Machine-learning estimates, not calculations

- BAs (space group F-43m), Cr migration by the interstitial mechanism, zinc-blende, charge +1: ML-r2SCAN diffusion barrier 2.12 eV
- ZnSe (space group F-43m), P migration by the vacancy mechanism, zinc-blende, on Zn's site, paired with a vacancy of Zn, charge +1: ML-estimated HSE06 migration barrier 2.36 eV
- InGaZnO4 (space group P2/m), H in interstitial configuration in the -1 charge state, ordered crystalline: ML-predicted r2SCAN migration barrier 0.92 eV
- Y3Al5O12 (space group Ia-3d), As migration by the interstitial mechanism, garnet, charge +3: ML-predicted HSE06 long-range migration barrier 1.31 eV
- Y2O3 (space group Ia-3), Ti_i [0], bixbyite: ML-r2SCAN activation energy for migration 1.74 eV
- InGaAs2, Co(i) [+3], ordered zinc-blende: ML-r2SCAN hopping barrier for long-range diffusion 0.8 eV
- wurtzite BeO, Au(i), q = +1: ML-HSE06 migration barrier 0.86 eV
- SiC (space group F-43m), Mn migration by the vacancy mechanism, 3C, on Si's site, paired with a vacancy of Si, charge -2: ML-estimated HSE06 diffusion barrier 3.79 eV
- ZnTe (space group F-43m), La migration by the vacancy mechanism, zinc-blende, on Zn's site, paired with a vacancy of Zn, charge -1: ML-predicted r2SCAN long-range migration barrier 1.61 eV
- WS2 (space group P63/mmc), Hf_int in the +1 charge state, bulk 2H: ML-HSE06 migration barrier 1.75 eV
- GaAs, Fe_Ga + V_Ga complex in the -1 charge state, zinc-blende: estimated HSE06 hopping barrier for long-range diffusion 2.18 eV
- bixbyite Sc2O3, Ge on interstitial sites in the -2 charge state: surrogate HSE06 hopping barrier for long-range diffusion 1.49 eV